Surrogate-model predictions

Within ML-predicted HSE06, the Na-on-Si substitution with the Y_Si substitutional defect as its nearest neighbour in beta-Si3N4 in P63/m is found to have a binding energy (positive if they attract) (Na_Si(-1) + Y_Si(-1) → Na_Si–Y_Si(-2)) of 0.44 eV.

The Ba_Mg-Te_O pair in rock-salt MgO was studied in estimated HSE06, where its binding energy of the pair in charge state +1 equals 0.65 eV.

Within ML-HSE06, arsenic on the gallium site paired with iron at a gallium site in monoclinic Ga2O3 is found to have a neutral binding energy of 0.03 eV.

Within ML-HSE06, a nearest-neighbor pair of a Li atom at an interstitial site and Fe on the Al site in alpha-Al2O3 is found to have a binding energy of the 0 complex of 0.84 eV.

Bi occupying one C site directly beside Pt occupying one C site in 4H-SiC in P63mc was studied in ML-estimated HSE06, where its binding energy of the +3 complex equals -0.23 eV.

Within ML-HSE06, Si on Zn's site next to Ti on Zn's site in wurtzite ZnO in P63mc is found to have a pair binding energy at total charge +3 of -0.94 eV.

Within estimated HSE06, the W_Zr-N_i complex in HfZrO4 in Pc (an ordered alloy) is found to have a binding energy for all-neutral constituents of 1.78 eV.

An extra F atom between lattice sites and Sr on the Si sublattice on neighbouring sites in α-quartz SiO2 was studied in surrogate HSE06, where its binding energy of the +1 complex equals 2.72 eV.

A missing La atom paired with a Li interstitial in hexagonal La2O3 was studied in ML-HSE06, where its association energy for v_La(-1) + Li_i(+1) → v_La–Li_i(0) equals 1.49 eV.

Within estimated HSE06, the Fe interstitial next to one Y atom in place of a host Zn atom in sphalerite (ZnS) is found to have a binding energy (positive if they attract) (Fermi level at the valence band's top) of -0.75 eV.

Within ML-estimated HSE06, the V_S-Cl_i complex in bulk 2H-MoS2 is found to have an energy lowering upon pairing, v_S(-1) + Cl_i(+1) → v_S–Cl_i(0) of 2.08 eV.

Se at a site normally held by O next to Cl occupying one O site in monoclinic ZrO2 was studied in estimated HSE06, where its binding energy (positive if they attract) (Cl_O(+2) + Se_O(+4) → Cl_O–Se_O(+6)) equals -0.24 eV.

A nearest-neighbor pair of antimony at a carbon site and oxygen substituting for carbon in diamond (C) was studied in ML-HSE06, where its binding energy (positive if they attract) (O_C(-2) + Sb_C(+1) → O_C–Sb_C(-1)) equals 6.21 eV.

Within ML-HSE06, the nearest-neighbour pair of an extra Na atom between lattice sites and a single Ag atom replacing Ge in Ge-I is found to have a binding energy at E_F = the valence band's top of 0.38 eV.

The nearest-neighbour pair of a single Mn atom replacing Al and Li at a site normally held by Al in wurtzite AlN was studied in surrogate HSE06, where its binding energy associated with Li_Al(-1) + Mn_Al(+1) → Li_Al–Mn_Al(0) equals 1.38 eV.

A complex of a substitutional vanadium impurity at the Ge site and a substitutional Sn impurity at the Ge site in zinc blende SiGe (chemically ordered alloy) was studied in ML-HSE06, where its binding energy Eb for EF at midgap (positive means attraction) equals 0.07 eV.

Within surrogate HSE06, a complex of W substituting for Ga and W on the Ga site in wurtzite GaN in P63mc is found to have a binding energy (positive if they attract) (W_Ga(0) + W_Ga(0) → W_Ga–W_Ga(0)) of 0.87 eV.

Within ML-HSE06, substitutional Ti on the In sublattice beside N in place of one O atom in c-In2O3 is found to have a binding energy, neutral complex from neutral partners of 1.24 eV.

The Be_Ge-O_i pair in rutile GeO2 was studied in ML-HSE06, where its binding energy in the neutral charge state equals 2.2 eV.

Within estimated HSE06, the 1NN complex of S occupying one As site with Cr at an interstitial site in zinc-blende GaAs is found to have a binding energy (positive if they attract) (S_As(+1) + Cr_i(0) → S_As–Cr_i(+1)) of 0.23 eV.

A nearest-neighbor pair of a vacant oxygen site and a W_Hf substitution in polar orthorhombic HfO2 was studied in ML-HSE06, where its binding energy of the +2 complex equals 0.45 eV.

A nearest-neighbor pair of Y on the Sc site and Si replacing a Sc atom in C-type Sc2O3 was studied in ML-predicted HSE06, where its binding energy of the complex formed via Si_Sc(+1) + Y_Sc(0) → Si_Sc–Y_Sc(+1) equals 0.26 eV.

Within ML-estimated HSE06, a complex of Pt substituting for Si and Ag substituting for Si at nearest-neighbour separation in diamond cubic Si in Fd-3m is found to have a complex binding energy, Ag_Si(-1) + Pt_Si(0) → Ag_Si–Pt_Si(-1) of 1.72 eV.

Sc on the Ce sublattice directly beside P substituting for Ce in ceria (CeO2) was studied in surrogate HSE06, where its binding energy, neutral complex from neutral partners equals 2.93 eV.